Surrogate-model predictions

crystal & symmetry & case & theory & remark & result \\
\hline
HfO$_2$ & Pca2$_1$, orthorhombic & nearest-neighbor Na$_\text{i}$–Ta$_\text{Hf}$ pair & ML-predicted HSE06 hybrid DFT & - & binding energy E$_b$ (neutral defects, positive = bound) 1.03 eV \\
c-Si & - & nearest-neighbor Ge$_\text{Si}$–As$_\text{Si}$ pair & ML-predicted HSE06 hybrid DFT & - & binding energy E$_b$ (As$_\text{Si}^{1+}$ + Ge$_\text{Si}^{0}$ -> (As$_\text{Si}$-Ge$_\text{Si}$)$^{1+}$, positive = bound) -0.01 eV \\
h-BN & P6$_3$/mmc, hexagonal & nearest-neighbor Mn$_\text{i}$–B$_\text{N}$ pair & surrogate HSE06 hybrid DFT & - & binding energy E$_b$ (B$_\text{N}^{1-}$ + Mn$_\text{i}^{0}$ -> (B$_\text{N}$-Mn$_\text{i}$)$^{1-}$, positive = bound) 3.52 eV \\
InGaZnO$_4$ & P2/m, monoclinic & nearest-neighbor O$_\text{Ga}$–Na$_\text{Zn}$ pair, ordered alloy structure & ML-HSE06 hybrid DFT & shallow levels aren't counted & (0/1+) level's depth below the conduction band minimum 2.12 eV \\